Ru₂BaGa [P4/mmm], (001) slab / ML-DFT-r2SCAN / specific surface energy: 0.42 J m⁻²